{"compound": "amorphous Y53Si37B10 oxide", "method": "ML-r2SCAN with HSE06's shift", "remark": "a learned potential made the glass; this method failed a lab check", "predicted Tauc gap [eV]": 6.19}
{"compound": "glassy InSiSeS (atomic ratio In:Si:Se:S = 11:15:70:4)", "method": "ML-r2SCAN with HSE06's shift", "remark": "a learned potential made the glass; this method failed a lab check", "predicted Tauc gap [eV]": 1.65}
{"compound": "amorphous Hf38La25Sc22Fe15 oxide", "method": "ML-r2SCAN with HSE06's shift", "remark": "a learned potential made the glass; this method failed a lab check", "predicted Tauc gap [eV]": 4.57}
{"compound": "glassy Zr30.1Mg4.9O65", "method": "ML-r2SCAN with HSE06's shift", "remark": "a learned potential made the glass; this method failed a lab check", "predicted Tauc gap [eV]": 5.15}
{"compound": "amorphous Si92Ca8 oxynitride with 59% N", "method": "ML-r2SCAN with HSE06's shift", "remark": "a learned potential made the glass; this method failed a lab check", "predicted Tauc gap [eV]": 4.97}
{"compound": "amorphous Nb62Si29Ge9 oxide", "method": "ML-r2SCAN with HSE06's shift", "remark": "a learned potential made the glass; this method failed a lab check", "predicted Tauc gap [eV]": 4.42}
{"compound": "glassy Zn21.9B13.7Hf7.3O57.1", "method": "ML-r2SCAN with HSE06's shift", "remark": "a learned potential made the glass; this method failed a lab check", "predicted Tauc gap [eV]": 4.28}
{"compound": "glassy InAsSe (atomic ratio In:As:Se = 11:36:53)", "method": "ML-r2SCAN with HSE06's shift", "remark": "a learned potential made the glass; this method failed a lab check", "predicted Tauc gap [eV]": 1.40}
{"compound": "glassy Hf23.9Si5.1Lu5.1O65.8", "method": "ML-r2SCAN with HSE06's shift", "remark": "a learned potential made the glass; this method failed a lab check", "predicted Tauc gap [eV]": 5.62}
{"compound": "amorphous Hf81Al12Ti7 oxide", "method": "ML-r2SCAN with HSE06's shift", "remark": "a learned potential made the glass; this method failed a lab check", "predicted Tauc gap [eV]": 4.47}
{"compound": "glassy GeTeSe (atomic ratio Ge:Te:Se = 3:73:24)", "method": "ML-r2SCAN with HSE06's shift", "remark": "a learned potential made the glass; this method failed a lab check", "predicted Tauc gap [eV]": 0.59}
{"compound": "glassy Zr25.5P4.6Sr1.7Hf1.3O66.9", "method": "ML-r2SCAN with HSE06's shift", "remark": "a learned potential made the glass; this method failed a lab check", "predicted Tauc gap [eV]": 5.22}
{"compound": "glassy Al34.9Ca9.8O41.5N13.8", "method": "ML-r2SCAN with HSE06's shift", "remark": "a learned potential made the glass; this method failed a lab check", "predicted Tauc gap [eV]": 4.56}
{"compound": "glassy Si15.5Hf12.4Al6.5O65.6", "method": "ML-r2SCAN with HSE06's shift", "remark": "a learned potential made the glass; this method failed a lab check", "predicted Tauc gap [eV]": 6.06}
{"compound": "glassy Al37.8Ge2.8O53.4N5.9", "method": "ML-r2SCAN with HSE06's shift", "remark": "a learned potential made the glass; this method failed a lab check", "predicted Tauc gap [eV]": 4.77}
{"compound": "glassy GaGeSiSe (atomic ratio Ga:Ge:Si:Se = 11:3:13:73)", "method": "ML-r2SCAN with HSE06's shift", "remark": "a learned potential made the glass; this method failed a lab check", "predicted Tauc gap [eV]": 1.65}
{"compound": "amorphous As45Ge14Se41", "method": "ML-r2SCAN with HSE06's shift", "remark": "a learned potential made the glass; this method failed a lab check", "predicted Tauc gap [eV]": 1.29}
{"compound": "glassy B22.6Sc10.9Si5.4O61.1", "method": "ML-r2SCAN with HSE06's shift", "remark": "a learned potential made the glass; this method failed a lab check", "predicted Tauc gap [eV]": 6.24}
{"compound": "glassy Al18Si12.5Ba8.6O60.8", "method": "ML-r2SCAN with HSE06's shift", "remark": "a learned potential made the glass; this method failed a lab check", "predicted Tauc gap [eV]": 6.06}
{"compound": "glassy B32.1Hf6.6O61.3", "method": "ML-r2SCAN with HSE06's shift", "remark": "a learned potential made the glass; this method failed a lab check", "predicted Tauc gap [eV]": 6.60}
{"compound": "amorphous Si50Ge27B23 oxide", "method": "ML-r2SCAN with HSE06's shift", "remark": "a learned potential made the glass; this method failed a lab check", "predicted Tauc gap [eV]": 6.14}
{"compound": "glassy BTeSe (atomic ratio B:Te:Se = 15:8:77)", "method": "ML-r2SCAN with HSE06's shift", "remark": "a learned potential made the glass; this method failed a lab check", "predicted Tauc gap [eV]": 1.39}
{"compound": "amorphous B52Zn28Si13Ba7 oxynitride with 34% N", "method": "ML-r2SCAN with HSE06's shift", "remark": "a learned potential made the glass; this method failed a lab check", "predicted Tauc gap [eV]": 4.37}
{"compound": "amorphous Ge27Si22Sb6Se45", "method": "ML-r2SCAN with HSE06's shift", "remark": "a learned potential made the glass; this method failed a lab check", "predicted Tauc gap [eV]": 1.08}